Estimates from a network trained on simulations (not calculations)

When a cubic GeTe(100)/SnO2(110) heterostructure is calculated with ML-r²SCAN+rVV10 with HSE06 band edges, the valence offset (film less substrate) is 3.56 eV.